Throughout this document, values are a machine-learned model's estimates of what the named functional would produce, not calculations or measurements. Some random noise has been added.

The binding energy of the added interstitial obtained with surrogate hybrid DFT (HSE06) for one chromium atom in an interstitial position added to the Ge2V complex in Si-I (remark: all defects neutral) is 3.45 eV.
Evaluating the binding energy (positive if they attract) (between neutral defects) for the Ni_{Ge}–Cl_{i} center in diamond-cubic Ge (Fd-3m) with surrogate hybrid DFT (HSE06) gives about 0.9 eV.
When a vacancy of Ge next to In on Ge's site in zinc-blende SiGe (F-43m, an ordered alloy) is treated with surrogate hybrid DFT (HSE06), the binding energy (neutral defects, positive = bound) is 1.5 eV.
Turning to Ce(001) bonded to TaSi2(10-11) (C40 structure) with 5.4 atoms of zirconium per square nanometre in between (remark: not checked against measurements), the surrogate DFT (r2SCAN) relaxed separation energy per unit area amounts to 2.09 J/m^2.
What does surrogate hybrid DFT (HSE06) give for the pairing energy (neutral pair from neutral constituents, positive means attraction) of H on As's site next to Mn on In's site in CuAu-I ordered InGaAs2 (P-4m2, an ordered alloy)? -0.12 eV.
Within surrogate DFT (r2SCAN), the interface segregation energy (lowest-energy interface site minus semiconductor bulk site) for an interstitial silver atom located at the SiGe(110)/NiGe boundary (remark: an idealized interface) comes to -2.0 eV.
The value we adopt for the surrogate hybrid DFT (HSE06) Eb (isolated defects minus complex) for neutral defects of Ru at a substitutional site paired with N at a substitutional site in diamond-cubic Ge (Fd-3m) is 1.42 eV.
Turning to Ag(111) bonded to Ta-terminated TaB2(0001) (aluminium diboride structure) with 1.0e15 atoms/cm² of chlorine in between (remark: this method has passed no lab check, and failed one on pairs that react), the surrogate r2SCAN+rVV10 work of separation after relaxation amounts to about 0.60 J/m^2.
[surrogate DFT (r2SCAN)] The relaxed separation work (lower of the values for leaving the impurity on the film or on the substrate) for Ni(001) on LiF(110) (rock salt structure) with 5.2 atoms/nm² of oxygen trapped beneath the film (remark: not checked against measurements) is about 0.5 J/m^2.
We report the surrogate hybrid DFT (HSE06) pairing energy for neutral defects (positive if bound) for an As–Y defect pair (As_{W}–Y_{W}) in 2H-tungsten disulfide as 0.4 eV.
Q: What is the surrogate hybrid DFT (HSE06) binding energy (positive if they attract) (between neutral defects) for As on O's site next to interstitial Ag in alpha-quartz GeO2 (P3121)? A: about 3.1 eV.
Modelling the carbon-hydrogen pair (C_Ge–H_O) in α-quartz germanium dioxide with surrogate hybrid DFT (HSE06), one finds that the binding energy (positive if they attract) (between neutral defects) is about 1.51 eV.
